Crystal	Symmetry	Theory	Refractive index at a wavelength of 589 nm
LuAl4GaFe2O12	P-1	ML-r2SCAN+U shifted to the HSE06 gap	1.95
tondiite (Cu3Mg(OH)6Cl2)	-	ML-r2SCAN shifted to the HSE06 gap	1.77
Pb2Bi2Se5	P-3m1, No. 164	ML-r2SCAN shifted to the HSE06 gap + SOC	5.08
La10Zn6O21	P21, No. 4	ML-r2SCAN+U shifted to the HSE06 gap	2.05